Output of a DFT surrogate for real and hypothetical materials.

## PaOF3 in Aem2, #39
ML-r²SCAN+rVV10 results
vibrational free energy (1000 K): -302 meV/atom